ML estimates for known or invented materials (not simulated directly)

## Mn₄Nb₃AlOs₄ [R3̄m]
ML-DFT-r2SCAN results
plasma frequency: 2.3 eV

## Li₂Ga₆Si₂Au₇ [C222₁]
ML-DFT-r2SCAN results
formation energy: -0.3 eV per atom

## NPtAs(110) surface [I4₁md]
ML-DFT-r2SCAN results
work function: 4.9 eV

## In₃HfSiO₄(AsO₄)₃ [P4̄m2], neutral oxygen-site vacancy, oxygen-rich environment
ML-DFT-r2SCAN results
formation energy: 2.2 eV

## Ho₂TaC₂(001) surface [P4₂/mnm]
ML-DFT-r2SCAN results
adsorption energy of H by r2SCAN: -1.2 eV

## Al₃Sc(111)/LiCl(001)
ML-r2SCAN+rVV10 results
remark: this method failed a lab check
work of separation: 0.3 J/m²

## MgZnCoF₆ [C2/c]
ML-r2SCAN+U results
bulk modulus: 103 GPa

## interface of HgMgS (68.75% Hg) with MgS on a (001) MgS₀.₃₁₂₅Se₀.₆₈₇₅ substrate
ML-HSE06 + SOC results
remark: this method failed a lab check
electron barrier from the first layer into the second: 1.7 eV

## Zr₃Pd₂(100) surface [P4/mbm]
ML-DFT-r2SCAN results
work function: 3.8 eV

## CoTcPdRh [P4/mmm]
ML-DFT-r2SCAN results
shear modulus: 111 GPa

## K₄Mo₂PbS₂O₈ [C2/m], temperature: 300
ML-DFT-r2SCAN results
mean lattice thermal conductivity with one isotope of each element at 300 K by the Boltzmann equation in r2SCAN: 0.5 W/(m K)

## I4/m Ti₄O₅(100)/P6₃/mmc PtSb(101̄0)
ML-r2SCAN+rVV10 results
remark: this method failed a lab check
work of separation: 2.0 J/m²

## Sc₃Cu₄Ga₂(001) surface [C2/m]
ML-DFT-r2SCAN results
work function: 3.6 eV

## Ga₃₈As₃₃(112̄0) surface [P31m]
ML-r2SCAN+rVV10 results
work function: 4.7 eV

## I4₁/amd GdVO₄(110)/R3̄m Pt₂Te₃(0001)
ML-r2SCAN+rVV10 results
remark: this method failed a lab check
work of separation: 0.3 J/m²

## interface of GaAs with Al₀.₆₈₇₅Ga₀.₃₁₂₅As₀.₆₈₇₅Sb₀.₃₁₂₅ on a (001) AlAs₀.₈₇₅P₀.₁₂₅ substrate
ML-HSE06 + SOC results
remark: this method failed a lab check
electron barrier from the first layer into the second: 0.1 eV

## C₁₁H₁₂O₂(001) surface [P1̄]
ML-DFT-r2SCAN results
ionization energy: 5.1 eV

## Sc(0001)/MoC(101̄0)
ML-r2SCAN+rVV10 results
remark: this method failed a lab check
work of separation: 5.0 J/m²

## CsRbNaAs(0001) surface [P3̄m1]
ML-r2SCAN+rVV10 results
surface energy: 0.2 J/m²

## Ca₅GeFe₂(102) surface [I4/mcm]
ML-DFT-PBEsol results
surface energy: 0.7 J/m²

## BaMg3Al9Au14 [Fmmm], neutral Ba vacancy, Ba-rich
ML-DFT-r2SCAN results
formation energy: 3.1 eV

## interface of LaScO₃ with NaNbO₃ on a (001) BaSnO₃ substrate
an ML model of a dielectric-dependent hybrid + SOC results
remark: this method failed a lab check
hole barrier from the first layer into the second: -0.3 eV

## Ca3V2O8 [R-3m]
ML-r2SCAN, quasi-harmonic to first order results
mean linear thermal expansion at 300 K by r2SCAN: 14 10⁻⁶/K

## Ce(001)/anatase-type TiO₂(001)
ML-r2SCAN+rVV10 with HSE06 band edges results
electron barrier: -0.1 eV

## BaSiN2 [P21/c], (100) surface
an ML model of the study of adsorption in HSE06+D4 (starting from r2SCAN's structures) results
adsorption energy of S by HSE06+D4: -0.8 eV

## SrLa₄Al₄TiO₁₅ [Cmmm]
ML-DFT-r2SCAN results
estimated band gap: 3.1 eV

## CoAl(110) on VB(101) (CrB structure)
ML-r2SCAN+rVV10 results
remark: this method failed a lab check
work of separation: 4.1 J/m²

## P4/mmm TiAlN₂(001) [rock salt (100)]/P6₃/mmc InGaO₃(112̄0)
ML-r2SCAN+rVV10 results
remark: this method failed a lab check
work of separation: 2.7 J/m²

## R-3m Cs2O(0001) on P4mm BaTiO3(100)
ML-r2SCAN+rVV10 with HSE06 band edges results
valence offset (film less substrate): 2.9 eV

## Hf4PtIr3 [P-1]
ML-DFT-r2SCAN results
plasma frequency: 3.3 eV

## Y2Ti7Tl2N4O12 [P-421m]
ML-DFT-r2SCAN results
static dielectric constant: 41

## Cs₂Hf₃O₆(O₂) [P2₁/m], (110) face
ML-DFT-r2SCAN results
ionization energy: 3.8 eV